Estimates, from a fitted model

For each compound: ML-estimated enthalpy of formation [eV/atom]; ML-estimated CTE [10⁻⁶/K]; ML-estimated volume per atom [Å³]; ML-estimated total thermal conductivity [W/m·K]; ML-estimated Youngs modulus [GPa]
ErI3O12: -0.75, 21.4, 14.59, 2.48, 69
W0.92Nb0.08O2.941: -2.21, 5.2, 14.06, 5.5, 157
Cr7N3: -0.42, 9.6, 10.03, 9.6, 354
CoS0.534Se0.356 (No. 225): -0.44, 12.1, 14.82, 4.57, 141
COLiBr: -1.21, 29.2, 18.45, 2.47, 19.4
Sr0.98Gd0.02Ag2: -0.24, 21.7, 25.7, 48.4, 47.3
Cs2LiLaBr6: -2.19, 36.9, 35.6, 0.466, 21.0
EuBr2: -2.38, 23.9, 31.8, 1.02, 32.5
Li2PdBr4: -1.26, 38.6, 25.6, 1.22, 23.4
LiCdN: -0.21, 15.6, 11.94, 9.2, 149
TmP: -1.74, 9.8, 21.8, 9.8, 156
Ir16Se7: 0.02, 8.3, 16.46, 13.2, 175
Na2Cu: 0.11, 44.7, 26.9, 93, 14.2
KH2OBr (Pm-3m): -1.42, 34.1, 17.90, 1.27, 22.4
Mg2Ni3Pb6O17: -1.32, 9.7, 12.07, 3.02, 150
ordered Mg0.2Zn0.8Se: -0.99, 7.5, 23.4, 4.39, 67